Estimates, from a fitted model

For each compound: ML-estimated bulk modulus K [gigapascals]; ML-estimated melting temperature [K]; ML-estimated formation enthalpy [eV/atom]
RePd: 280 2245 -0.04
Ga2SiO5: 150 1792 -2.61
Ba2CaCu2(BiO4)2: 65 1438 -1.94
BaLiI3: 20 836 -1.83
Y6O5 [C2/m]: 130 2331 -2.92
Tb5Mg2: 40 1134 -0.09
B2CoCHO5: 65 974 -1.75
Pr2Ge2O7: 130 1709 -2.89
FeRuO3: 230 1603 -1.39
HoO: 150 2876 -3.12
SrH4SO6: 41 735 -1.75
NdAlSb: 66 1674 -0.89
Nb0.08Mo0.92B2: 290 2634 -0.44
SrCoAsS: 69 1477 -1.13
RbCa2I5: 12 868 -1.79
SrCu(SiO3)2 [P21/m, #11]: 80 1619 -2.80